SrY₂Ir₂ [I4/mmm] by ML-r2SCAN, from the Fermi surface -> mean plasma frequency 3.07 eV
Sr₃ZrUCN [I4/mmm] by ML-r²SCAN -> plasma frequency 2.24 eV
LaPt₂Au₄ [I4/mmm] by ML-r²SCAN -> plasma frequency 4.45 eV
Hf₆Zn₆CuRh₄Au [P6̄2m] by ML-r²SCAN -> plasma frequency 3.22 eV